Output of a DFT surrogate for known or invented materials:

- sodium tetraiodoindate (space group P2<sub>1</sub>/c), (10-3) surface: ML-r2SCAN+rVV10 predicted gap at face 2.64 eV